* orthorhombic Pd3CuLaCa (Pmmm): ML-DFT (r2SCAN) density of states at the Fermi level 0.348 per eV per atom